Estimates from a network trained on simulations (not simulated directly):

ML-DFT-HSE06 run on MnSmO2At (space group P2_1/m) (remark: 4f levels left out) finished: predicted least direct gap = 3.48 eV
ML-r2SCAN+U run on KLuMnO3 (space group Cmcm) finished: predicted least direct gap = 2.17 eV
ML-DFT-HSE06 run on Be2SiB2O7 (space group Imm2) finished: predicted least direct gap = 8.48 eV
ML-DFT-r2SCAN run on IrSbS (space group P2_1/c) finished: predicted least direct gap = 1.53 eV
ML-DFT-HSE06 run on Tb2HgTe4 (space group Fd-3m) (remark: 4f levels left out) finished: predicted least direct gap = 0.31 eV
ML-DFT-HSE06 run on Ag2MgSi3O8 (space group P2_1) finished: predicted least direct gap = 3.66 eV
ML-DFT-HSE06 run on Po5H5N5O5 (space group C2/c) finished: predicted least direct gap = 2.28 eV
ML-DFT-HSE06 run on Ba3SeO6 (space group P6_3) finished: predicted least direct gap = 4.41 eV
ML-DFT-HSE06 run on Sr2MnAsS2Cl5 (space group Pnma) finished: predicted least direct gap = 3.46 eV
ML-r2SCAN+rVV10 run on HgCd3Te4 (space group I-4) finished: predicted least direct gap = 0.71 eV
ML-DFT-HSE06 run on CaBiSe2Cl (space group C2/m) finished: predicted least direct gap = 2.30 eV
ML-r2SCAN+U run on Mo2Si4O7(VO4)4 (space group P6_3mc) finished: predicted least direct gap = 1.45 eV
ML-DFT-HSE06 run on K2CeS4 (space group Pbca) finished: predicted least direct gap = 1.89 eV
ML-r2SCAN+U run on Cu2CoWO6 (space group R3) finished: predicted least direct gap = 1.14 eV
ML-DFT-r2SCAN run on Sr2HBr2F (space group P-4m2) finished: predicted least direct gap = 4.95 eV
ML-r2SCAN+rVV10 run on C7H5I2P3 (space group P-1) finished: predicted least direct gap = 2.31 eV
ML-DFT-HSE06 run on YSbTe (space group Pnma) finished: predicted least direct gap = 0.52 eV
ML-DFT-HSE06 run on ScAlTe3 (space group Cmc21) finished: predicted least direct gap = 1.46 eV
ML-r2SCAN+rVV10 run on CaSeS2 (space group P-42_1m) finished: predicted least direct gap = 1.61 eV
ML-DFT-HSE06 run on CsCaBiBr6 (space group P21) finished: predicted least direct gap = 4.41 eV
ML-DFT-r2SCAN run on Cs2AgAl3F12 (space group R-3m) finished: predicted least direct gap = 4.21 eV
ML-r2SCAN+rVV10 run on NaPbBiCl6 (space group P-31c) finished: predicted least direct gap = 3.71 eV
ML-DFT-HSE06 run on MnAsO3 (space group P-31m) finished: predicted least direct gap = 3.27 eV
ML-DFT-r2SCAN run on ordered ZnSe0.25S0.75 (space group R3m) finished: predicted least direct gap = 2.13 eV